# Approximate values from a learned model for materials that may not exist (not simulated directly)

| Crystal | Symmetry | Theory | Hole effective mass [m0] |
|---|---|---|---|
| Rb₂AgLiCl₄ | No. 46 | ML-r²SCAN+rVV10 | 2.00 |